We used a machine-learned model to estimate what the named method would give for every value below; these are not calculations or measurements. Some random noise has been added.

The ML-predicted HSE06 cluster binding energy (isolated neutral vacancy and dopants minus the neutral cluster) for a vacancy whose nearest neighbours include two As and two S in Si (silicon) is 9.4 eV.
As for interstitial Hf sitting between the TaNi<sub>2</sub> film and the Si (111) surface (remark: an idealized interface), the bulk-to-interface transfer energy (dopant energy at the best interface site minus that in the semiconductor) with ML-predicted r²SCAN comes out at about -2.16 eV.
ML-predicted HSE06 puts the neutral-interstitial binding energy for an interstitial Ag atom added to the vacancy-dopant cluster Se4V in Si (elemental silicon) at 1.47 eV.
Within the ML-predicted HSE06 approximation, the binding energy (positive if they attract) (between neutral defects) for the (F$_{i}$ + Ru$_{i}$) complex in diamond cubic Si (Fd$\bar{3}$m) takes the value 0.9 eV.
The ML-predicted r²SCAN result for the work of adhesion (energy per area to part the interface into relaxed surfaces, leaving the impurity where the energy is lower) of an overlayer of Nb (110) on Zr-terminated orthorhombic perovskite-structured CaZrO<sub>3</sub> (010) with P at 5.5 atoms per nm² at the buried interface (remark: not checked against measurements) is 0.46 J m⁻².
The table lists the ML-predicted r²SCAN best-site segregation energy for substitutional Sb on the Si site at the interface that Si (111) forms with Lu<sub>3</sub>Si<sub>5</sub> (remark: an idealized interface) as -0.86 eV.
The ML-predicted r²SCAN functional places the relaxed work of separation (impurity left on the energetically preferred surface) for In (101) on HfO<sub>2</sub> (-111) (baddeleyite type) with 12.2 atoms/nm² of C where the two meet (remark: not checked against measurements) at 0.5 J m⁻².
Note on the interface between TiN (001) and MnP-structured PtSi (111) containing F at an areal density of 3.0 nm^-2 (remark: this method has passed no lab check, and failed one on pairs that react): relaxed work of separation (impurity left on the energetically preferred surface) with ML-predicted r2SCAN+rVV10 is 1.1 J m⁻².
Note on a layer of Ru (0001) on a substrate of X1 oxyorthosilicate-structured La<sub>2</sub>SiO<sub>5</sub> (-101) with S at 12.4 atoms per nm² sandwiched between them (remark: not checked against measurements): work of separation (relaxed separated slabs minus the joined interface, per unit area, with the impurity on its preferred side) with ML-predicted r²SCAN is about 0.3 J m⁻².
The value we adopt for the ML-predicted r2SCAN+rVV10 relaxed interfacial work of separation of Ag (111) in contact with scheelite-structured CaMoO<sub>4</sub> (112) across an interface containing F impurities at 5.0e14 cm⁻² (remark: this method failed a lab check: a work of adhesion's change between two substrates) is 1.43 J m⁻².
We consider a layer of Cu (111) on a substrate of C40-structured TaSi<sub>2</sub> (0001) with a sheet density of 3.8e14 C atoms per cm² sandwiched between them (remark: this method has passed no lab check, and failed one on pairs that react), for which the ML-predicted r2SCAN+rVV10 work of separation after relaxation is 2.9 J m⁻².
